Machine-learning estimates, not calculations

baddeleyite-type HfO₂, sodium–nitrogen defect pair (Naᵢ–Nᵢ)
functional: ML-estimated HSE06
binding energy of the complex (Nᵢ⁻³ + Naᵢ⁺¹ → (Nᵢ-Naᵢ)⁻², energy released on pairing): 1.17 eV

zincblende ZnS, fluorine–fluorine defect pair (Fᵢ–F_{S})
functional: ML-HSE06
binding energy of the complex (F_{S}⁻¹ + Fᵢ⁻¹ → (F_{S}-Fᵢ)⁻², energy released on pairing): 0.31 eV

AlAs, manganese–boron defect pair (Mn_{Al}–B_{Al})
functional: ML-HSE06
remark: shallow levels aren't counted
charge-state transition level (+1/0) referenced to the VBM: 0.27 eV

GaN, strontium–iron defect pair (Sr_{Ga}–Fe_{Ga})
functional: estimated HSE06
binding energy of the complex (neutral defects, energy released on pairing): 0.41 eV

h-BN [P6₃/mmc], lanthanum–cadmium defect pair (La_{B}–Cd_{B})
functional: surrogate HSE06
remark: shallow levels aren't counted
charge-state transition level (+1/0) under the CBM: 4.11 eV

ZnSe [F-43m], As migration by the vacancy mechanism, zinc-blende, on Se's site, paired with a vacancy of Se, charge +1
functional: ML-r2SCAN
migration barrier: 1.63 eV

Cu₂O [Pn3̄m], diffusion of interstitial hafnium, cuprite, q=+4
functional: surrogate r2SCAN
migration barrier: 1.07 eV

2H-WS₂, molybdenum–calcium defect pair (Mo_{W}–Ca_{W})
functional: estimated HSE06
remark: shallow levels aren't counted
charge-state transition level (-1/-2) referenced to the VBM: 0.65 eV

Ge, phosphorus–oxygen defect pair (P_{Ge}–O_{Ge})
functional: ML-estimated HSE06
binding energy of the complex (EF at the VBM, energy released on pairing): 0.5 eV

4H-SiC [P6₃mc], titanium–copper defect pair (Ti_{Si}–Cu_{C})
functional: estimated HSE06
remark: shallow levels aren't counted
charge-state transition level (0/-1) referenced to the VBM: 1.26 eV

cubic Y2O3 [Ia-3], N on O's site next to N on O's site
functional: estimated HSE06
remark: shallow levels aren't counted
charge-state transition level (0/-2) referenced to the VBM: 3.04 eV

tetragonal SrTiO₃, iron–carbon defect pair (Feᵢ–C_{Ti})
functional: estimated HSE06
remark: shallow levels aren't counted
charge-state transition level (+2/+1) referenced to the VBM: 1.78 eV